Within ML-DFT (r2SCAN), K3FeN2 [Ibam] (at 300 K) is found to have a median group velocity of heat-carrying phonons of 2.70 km s⁻¹.